RbTlAg<sub>4</sub>Sb<sub>2</sub>S<sub>6</sub> (R32); ML-r²SCAN shifted to the HSE06 gap; birefringence at 589 nm 0.177
Zr<sub>2</sub>AlSi<sub>2</sub> (P4/mbm); ML-r2SCAN; reflectance (450 nm) 51.0 %
a-Si–Sr–O–N (37.8 at.% Si, 2 at.% Sr, 25.3 at.% O and 34.9 at.% N); ML-r²SCAN+rVV10 (remark: a learned potential made the glass); mean coordination of the cations 4.15
C5H4Cl2Cu3N3 (P21/m); ML-r²SCAN+rVV10; predicted gap slope with log volume -0.01 eV
SbH<sub>4</sub>ZrSnF<sub>7</sub> (Pmna); ML-r²SCAN with spin–orbit coupling; conduction spin splitting 0.0 meV
YScO<sub>2</sub>Te (P2<sub>1</sub>/m); ML-r2SCAN; electronic polarisability 14.5 Å³ per formula unit
La<sub>2</sub>RuZnN (P4/mmm); ML-r2SCAN; resistivity times mean free path along worst axis 15.3 ×10⁻¹⁶ Ω m²
YSc<sub>2</sub>MgZn<sub>4</sub> (R-3m); ML-r2SCAN; reflectance (650 nm) 50.9 %
ordered PAuSe<sub>2.25</sub>S<sub>0.75</sub> (P2<sub>1</sub>); ML-r²SCAN+rVV10 shifted to the HSE06 gap; efficiency of an ideal solar cell 0.5 μm thick by direct absorption 17.8 %
CaAl (Cmcm); ML-r2SCAN; interband ε2 (1 eV) 23.4
CuCd<sub>3</sub>O<sub>4</sub> (Pm); ML-r²SCAN+U; hole mass (along c) 2.77 m_e
K3NbSe4 (I-43m); ML-r²SCAN with spin–orbit coupling; valence spin splitting 0.00 meV
La<sub>3</sub>MgInSe<sub>7</sub> (P6<sub>3</sub>); ML-r²SCAN+rVV10 shifted to the HSE06 gap; direct absorption at 589 nm 0.0 per μm
Zn<sub>2</sub>TaN<sub>3</sub> (Cmc2<sub>1</sub>); ML-r2SCAN; vibrational free energy (100 K) 64.1 meV/atom
Sc<sub>2</sub>Hf<sub>2</sub>O<sub>7</sub> (C2/m), niobium dopant on a hafnium site; ML-HSE06 (remark: further charges may be stable); transition level below conduction band (+1/0) 1.83 eV
TiAl<sub>2</sub>V<sub>24</sub> (Fmmm); ML-r2SCAN; plasmonic quality −ε1/ε2 at 633 nm 0.05